Learned estimates of DFT results for real and hypothetical materials (not calculations).

We ran ML-r²SCAN+rVV10 on amorphous Nb55As45 oxide (remark: a learned potential made the glass) and found that its tensile modulus is 56 GPa.
We ran ML-r²SCAN on Na4TaCdCuS6 (P2/c) and found that its K0 is 36.9 GPa.
We ran ML-r²SCAN+U on yttrium copper iron oxide (YCu8Fe7O16) (P-1) and found that its formation enthalpy is -1.40 eV per atom.
We ran ML-r²SCAN on the Ti-Os-Al compound Ti2Os3Al (P6_3/mmc) and found that its modulus of rigidity is 66 GPa.
When calcium nickel telluride (Ca2NiTe) (R-3m) is calculated with ML-r²SCAN, the formation enthalpy is -0.79 eV per atom.
When Li at an interstitial site (Li_{i}) in C19H12BrN (P-1) (in the growth limit that most favours this defect) is calculated with ML-r²SCAN+rVV10 with HSE06 band edges (remark: further charges may be stable), the formation energy for EF in the middle of the band gap is 0.90 eV.
When an ErS/Si(110) stack is calculated with ML-r²SCAN with HSE06 band edges (remark: this method failed a lab check; 4f levels left out), the electron injection barrier is 0.74 eV.
When Pb at the Bi position (PbBi) in Ca6Bi2AsP (P2_1/c) (in the growth limit that most favours this defect) is calculated with ML-r²SCAN+rVV10 with HSE06 band edges (remark: further charges may be stable), the formation energy for EF in the middle of the band gap is 0.91 eV.
We ran ML-r²SCAN on Ti2MoSi2N6(0001) (P6_3/mmc) and found that its workfunction is 4.99 eV.
When CuInTe2(001) with a Rb2Se3(010) overlayer is calculated with ML-r²SCAN+rVV10 (remark: this method failed a lab check), the work of separation is 0.47 J/m2.
When the (110) facet of sodium lithium calcium phosphide (Na2LiCa3P3) (Iba2) is calculated with ML-r²SCAN, the surface formation energy is 0.74 J/m2.
When silver beryllium gallium telluride (AgBeGaTe3) (C2) is calculated with ML-r²SCAN+rVV10, the modulus of rigidity is 23.5 GPa.